Crystal	Functional	Remark	Static dielectric constant
melt-quenched amorphous Ge0.76Al0.24OxNy (N/(N+O) = 0.43)	ML-r2SCAN	a learned potential made the glass	9.7
melt-quenched amorphous Ta0.5Zr0.28La0.22O2.14	ML-r2SCAN	a learned potential made the glass	21.4
amorphous Si66Y34 oxide	ML-r2SCAN	a learned potential made the glass	8.1
amorphous Y40La39Hf21 oxide	ML-r2SCAN	a learned potential made the glass	21.8
melt-quenched amorphous Si0.43Al0.44Y0.13OxNy (N/(N+O) = 0.49)	ML-r2SCAN	a learned potential made the glass	10.0
melt-quenched amorphous Sn0.83La0.17O1.915	ML-r2SCAN	a learned potential made the glass	15.9
amorphous Zr9As91	ML-r2SCAN	a learned potential made the glass	17.1
amorphous B37Si30La29Pt4 oxide	ML-r2SCAN	a learned potential made the glass	9.9